Learned estimates of DFT results for known or invented materials (not simulated directly):

- Li3SiF7 (P4/mbm): ML-r2SCAN total (electronic + ionic) dielectric constant 7.5
- Zr₇Sn₁₆TcO₄₈ (C2/c, no. 15): ML-r2SCAN total (electronic + ionic) dielectric constant 15.7
- Tl₂VF₆ (Immm, no. 71): ML-r2SCAN+U and HSE06 total (electronic + ionic) dielectric constant 14.4
- Li2LaGaO4 (I-42m): ML-r2SCAN total (electronic + ionic) dielectric constant 16.4